A machine-learned model estimated all of the following values to approximate the stated functional; they are not calculations or measurements. Some random noise has been added.

In ML-r²SCAN, the dopant segregation energy associated with copper at an interstitial site at the boundary between Si(100) and a film of amorphous Nb₂O₅ (remark: an idealized interface; a learned potential made the glass) is -1.09 eV.
[ML-HSE] The pair binding energy (positive means attraction) for neutral defects for Ru on Ge's site next to interstitial Al in zinc-blende SiGe (F-43m, an ordered alloy) is about 2.5 eV.
For the Y(0001)/HfC(001) boundary decorated with zirconium at a coverage of 1.11 ML (remark: this method has passed no lab check, and failed one on pairs that react), ML-r²SCAN+rVV10 gives the relaxed separation work as 2.5 J m-2.
The ML-r²SCAN value of the separation energy per unit area (after relaxation, impurity kept on the side that minimizes the energy) for the Ru(0001)/BaO-ended BaZrO₃(001) boundary decorated with 2.8 atoms of carbon per square nanometre (remark: not checked against measurements) is 0.8 J m-2.
Here the E_b (neutral defects, energy cost of separating the pair) for the P_Se–Sc_Zn complex in zinc-blende SeZn is given by ML-HSE as 3.06 eV.
In ML-HSE, the binding energy (positive if they attract) (between neutral defects) associated with the selenium-selenium pair (Se_O–Se_O) in HfO2 (Pca21, no. 29) is 0.2 eV.
Using ML-r²SCAN+rVV10, we find that the relaxed work of separation (cost per unit area of detaching the film, with the impurity on the more favourable face) for the Ir(001)/RuB₂(110) junction incorporating 4.6 boron atoms per square nanometre (remark: this method has passed no lab check, and failed one on pairs that react) is 4.1 J m-2.
For the Na_Si–F_Si complex in Si-I, the ML-HSE binding energy (positive if they attract) (between neutral defects) is about 3.77 eV.
In the ML-HSE description of Cl at the O position next to P at the O position in rutile GeO₂ (P4₂/mnm), the complex binding energy for neutral defects (positive if bound) is about 1.8 eV.
The ML-HSE E_b (neutral defects, positive means attraction) for a Zr–Co defect pair (Zrᵢ–Co_Ga) in zinc-blende GaSb is 1.71 eV.
Turning to Si on Ga's site next to interstitial S in wurtzite GaN (P63mc), the ML-HSE binding energy (positive if they attract) (between neutral defects) amounts to 2.19 eV.
For a defect pair of a boron interstitial and a beryllium dopant on a silicon site in zinc-blende GeSi (an ordered alloy), the ML-HSE pairing energy (isolated defects minus complex) for neutral defects is 2.10 eV.
Checked the ML-r²SCAN+rVV10 relaxed interfacial work of separation for the Pt(001)/Li₂O(110) interface after the addition of 11.3 atoms/nm² of hydrogen (remark: this method failed a lab check: a work of adhesion's change between two substrates) and got about 2.0 J m-2.
The ML-HSE pairing energy for neutral pair from neutral constituents (energy released on pairing) for Ge on Zn's site next to Ta on Zn's site in wurtzite ZnO (P63mc) is 0.38 eV.
We consider an extra gold atom between lattice sites at the interface of Zr₂Si on Si(111) (remark: an idealized interface), for which the ML-r²SCAN best-site segregation energy (interface minus semiconductor interior) is about -2.3 eV.
